ML-DD-RSH-CAM gives interstitial Na in RuTaNa10O10 (R3, No. 146) (remark: further charges may be stable) a transition level above valence band (+1/0) of 4.00 eV.

ML-HSE06 gives Hg-site La in velikite (SnHgCu2S4) (remark: further charges may be stable) a transition level above valence band (+1/0) of 0.68 eV.

ML-r2SCAN with HSE06 band edges predicts that interstitial Sb in Mg2Sb2O7 (P21/c, No. 14) (remark: further charges may be stable) has a transition level above valence band (+1/0) of 3.64 eV.

ML-r2SCAN with HSE06 band edges gives Si-site Al in Ba2SiO4 (Pnma, No. 62) (remark: further charges may be stable) a transition level above valence band (+1/0) of 0.54 eV.

ML-DD-RSH-CAM predicts that Li on Mg's site in CdMg4Se4S (Imm2) (remark: further charges may be stable) has a transition level above valence band (+1/0) of 0.56 eV.

ML-r2SCAN predicts that P on Si's site in SiO2 (P3221) (remark: further charges may be stable) has a transition level above valence band (+1/0) of 5.89 eV.

ML-HSE06 gives Pd-site Ce in PdSe2O5 (C2/c, No. 15) (remark: further charges may be stable) a transition level above valence band (+1/0) of 2.19 eV.

ML-r2SCAN with HSE06 band edges predicts that In-site Sn in InBi2AgS5 (Cmc21, No. 36) (remark: further charges may be stable) has a transition level above valence band (+1/0) of 1.24 eV.

ML-DD-RSH-CAM gives Si-site P in La2SiO5 (C2/c, No. 15) (remark: further charges may be stable) a transition level above valence band (+1/0) of 6.64 eV.

ML-HSE06 gives a vacancy on the O sublattice in CsVO8P2 (P21/c, No. 14) (remark: further charges may be stable) a transition level above valence band (+1/0) of 2.43 eV.

ML-HSE06 gives In on N's site in InN (F-43m) (remark: further charges may be stable) a transition level above valence band (+1/0) of 0.48 eV.

ML-r2SCAN with HSE06 band edges gives O-site C in BaMo4O16P2 (I-42m, No. 121) (remark: further charges may be stable) a transition level above valence band (+1/0) of 1.17 eV.